ML estimates for known or invented materials

Task: estimate the ML-DFT-r2SCAN result for the Tl3Ir/SiO2 interface (remark: a learned potential made the glass).
Answer: unrelaxed work of separation 0.13 J/m²

Task: estimate the ML-DFT-r2SCAN result for Mo3Ga on amorphous ZrO2 with 2 O/nm² between them (remark: a learned potential made the glass).
Answer: unrelaxed work of separation 2.63 J/m²

Task: estimate the ML-DFT-r2SCAN result for Cu3La on amorphous HfO2 (remark: a learned potential made the glass).
Answer: unrelaxed work of separation 2.61 J/m²

Task: estimate the ML-DFT-r2SCAN result for the crystalline NbW/HfO2 interface, with 2 O/nm² at the interface (remark: a learned potential made the glass).
Answer: unrelaxed work of separation 3.14 J/m²

Task: estimate the ML-DFT-r2SCAN result for crystalline HfWC2 on amorphous SiO2 (remark: a learned potential made the glass).
Answer: unrelaxed work of separation 1.08 J/m²

Q: What does ML-DFT-r2SCAN give for the crystalline CaTaC2/HfSiO4 interface (remark: a learned potential made the glass)?
A: The unrelaxed work of separation is 2.63 J/m².

Task: estimate the ML-DFT-r2SCAN result for MoSi on amorphous Al2O3 (remark: a learned potential made the glass).
Answer: unrelaxed work of separation 1.13 J/m²

Task: estimate the ML-DFT-r2SCAN result for crystalline Ta3WC4 on amorphous HfO2 with 7 O/nm² between them (remark: a learned potential made the glass).
Answer: unrelaxed work of separation 2.58 J/m²

Task: estimate the ML-DFT-r2SCAN result for the TlSb/SiO2 interface (remark: a learned potential made the glass).
Answer: unrelaxed work of separation 0.09 J/m²

Q: What does ML-DFT-r2SCAN give for the TaPt/SiO2 interface (remark: a learned potential made the glass)?
A: The unrelaxed work of separation is 1.31 J/m².

Q: What does ML-DFT-r2SCAN give for the Y3Sr/HfO2 interface (remark: a learned potential made the glass)?
A: The unrelaxed work of separation is 3.39 J/m².

Task: estimate the ML-DFT-r2SCAN result for the crystalline TiTa/Al2O3 interface (remark: a learned potential made the glass).
Answer: unrelaxed work of separation 3.84 J/m²